Surrogate-model predictions

Formula & Symmetry & Case & Method & Result \\
\hline
α-Al2O3 & R-3c & Zr substituting for Al beside a Mn_Al substitution & surrogate HSE06 & neutral complex dissociation energy 3.55 eV \\
wurtzite AlN & - & interstitial N beside a Fe atom at an interstitial site & estimated HSE06 & binding energy (positive if they attract) (Fermi level at mid-gap) 1.77 eV \\
zinc-blende GaSb & - & extra F atom between lattice sites adjacent to an interstitial F atom & ML-estimated HSE06 & binding energy (positive if they attract) (Fermi level at the valence band's top) 0.49 eV \\
rhombohedral LaAlO3 & R-3c & Ge atom occupying an Al site next to a vacancy on the Al site & ML-HSE06 & energy lowering upon pairing, Ge_Al(+1) + v_Al(+1) → Ge_Al–v_Al(+2) 0.12 eV \\
diamond cubic Si & Fd-3m & single As atom replacing Si as a nearest neighbour of Li at an interstitial site & ML-estimated HSE06 & binding energy (positive if they attract) (As_Si(+1) + Li_i(+1) → As_Si–Li_i(+2)) -0.47 eV \\
zinc-blende CdTe & - & C_Te-In_Cd pair & ML-estimated HSE06 & binding energy (positive if they attract) (between neutral defects) 1.46 eV \\
monoclinic Ga2O3 & - & Y_Ga-Co_i pair & ML-predicted HSE06 & binding energy when E_F lies at mid-gap -0.01 eV \\
tetragonal SrTiO3 & - & substitutional Fe on the Ti sublattice beside Al at a Ti site & surrogate HSE06 & complex binding energy for total charge +1 0.29 eV \\
zinc-blende GaAs & F-43m & Te_As substitutional defect directly beside Sc at a site normally held by Ga & surrogate HSE06 & binding energy (positive if they attract) (Fermi level at the conduction band's bottom) 0.09 eV \\
4H-SiC & - & Re substituting for Si next to an extra, interstitial F atom & estimated HSE06 & binding energy for Re_Si(+2) + F_i(-1) → Re_Si–F_i(+1) 1.43 eV \\
bulk hexagonal BN & - & F occupying one N site paired with a single Mg atom replacing B at nearest-neighbour distance & ML-predicted HSE06 & binding energy (positive if they attract) (between neutral defects) 5.03 eV \\
monoclinic HfO2 & P21/c & first-neighbour pair formed by B at a site normally held by Hf and substitutional Ti on the Hf site & ML-estimated HSE06 & binding energy for B_Hf(+2) + Ti_Hf(0) → B_Hf–Ti_Hf(+2) 0.44 eV \\
wurtzite GaN & P63mc & Zn_Ga substitutional defect paired with substitutional Cu on the Ga site at nearest-neighbour distance & estimated HSE06 & energy gain upon Cu_Ga(-2) + Zn_Ga(-1) → Cu_Ga–Zn_Ga(-3) -0.92 eV \\
zinc-blende InP & - & Se_P-C_i complex & estimated HSE06 & stabilization energy of the pair in Se_P(+1) + C_i(-1) + e⁻ → Se_P–C_i(-1) 0.57 eV \\
orthorhombic Si2N2O & - & complex of Ca at a Si site and a P atom occupying a N site & ML-estimated HSE06 & binding energy of the +2 complex 3.55 eV \\
HfSiO4 & I41/amd & Se on O's site next to a vacancy of Si & surrogate HSE06 & binding energy for all-neutral constituents 5.7 eV \\